Estimates, from a fitted model

# ML-estimated electron effective mass [m₀]; ML-estimated band gap [eV]; ML-estimated Young's modulus [gigapascals]
Bi1.5Y0.5Se3 = 0.208, 0.49, 51
Zn1.45Sc0.08In1.02Sn0.45O4 = 0.234, 3.2, 159
AlBrO = 0.373, 6.4, 66
K2LiHoO3 = 0.50, 4.8, 73
TeIn2Ge = 0.0274, 0.37, 48.8
RbRuAgO3 = 9.1, 0.9, 48.9
MgB2Se4 = 0.72, 2.9, 59
InAlCa3O6 [R-3m] = 0.453, 4.5, 153
Rb0.04Li1.96O2 = 1.05, 3.0, 116
HfO4 = 1.64, 4.2, 144
trichloramine = 4.04, 3.7, 11.4
Re0.5Mo0.5Cl4 = 9.1, 1.4, 22.1
Ba3Sr3Zn2Ge4 = 0.373, 0.49, 56
Cs2Si0.8Ge0.2S3 = 1.58, 3.4, 18.3
In0.9657Ba0.0343Te = 0.280, 0.53, 39.2
HAu = 0.367, 2.1, 45.8